ML estimates for materials that may not exist (not first-principles results)

When Au₈Zn (Immm, no. 71) is calculated with ML-DFT-r2SCAN, the visible transmittance T_vis at a film thickness of 10 nm is 57.5 %.

When Mg4Ir5Zn (P4/mmm) is calculated with ML-DFT-r2SCAN, the visible transmittance T_vis at a film thickness of 10 nm is 39.8 %.

We ran ML-DFT-r2SCAN on V₃WAl₂C₂ (P3m1, no. 156) and found that its visible transmittance T_vis at a film thickness of 10 nm is 28.3 %.

We ran ML-DFT-r2SCAN on Hf3Ni2CuZn3 (P-62m) and found that its visible transmittance T_vis at a film thickness of 10 nm is 16.9 %.

When PdCuZnGa (Pmmm) is calculated with ML-DFT-r2SCAN, the visible transmittance T_vis at a film thickness of 10 nm is 41.3 %.

When Y₃MgPtIn₃ (P6̄, no. 174) is calculated with ML-DFT-r2SCAN, the visible transmittance T_vis at a film thickness of 10 nm is 26.4 %.

We ran ML-DFT-r2SCAN on Sr₂NiMg₃As₄ (P4̄m2, no. 115) and found that its visible transmittance T_vis at a film thickness of 10 nm is 61.8 %.

When Ba₃In₄Pb₃Au₃ (P4/mmm, no. 123) is calculated with ML-DFT-r2SCAN, the visible transmittance T_vis at a film thickness of 10 nm is 29.0 %.

We ran ML-DFT-r2SCAN on TiNb₃S₆ (P6₃22, no. 182) and found that its visible transmittance T_vis at a film thickness of 10 nm is 32.3 %.

We ran ML-r²SCAN+rVV10 on PAuTe (R3m, no. 160) and found that its visible transmittance T_vis at a film thickness of 10 nm is 31.3 %.

When Ir₂GaZn₉ (P4/mmm, no. 123) is calculated with ML-DFT-r2SCAN, the visible transmittance T_vis at a film thickness of 10 nm is 25.7 %.

When Y₆InS₈ (Fm3̄m, no. 225) is calculated with ML-DFT-r2SCAN, the visible transmittance T_vis at a film thickness of 10 nm is 84.0 %.

We ran ML-DFT-r2SCAN on Ba₂Rh₂Si (C2/c, no. 15) and found that its visible transmittance T_vis at a film thickness of 10 nm is 27.8 %.

We ran ML-DFT-r2SCAN on Ti₂Ga₂Co₃Si (Immm, no. 71) and found that its visible transmittance T_vis at a film thickness of 10 nm is 18.7 %.

When Sb₂₀P₆Pd₂₀Rh₉ (Immm, no. 71) is calculated with ML-DFT-r2SCAN, the visible transmittance T_vis at a film thickness of 10 nm is 22.5 %.

When Ti5Nb5Sn6 (Amm2) is calculated with ML-DFT-r2SCAN, the visible transmittance T_vis at a film thickness of 10 nm is 22.8 %.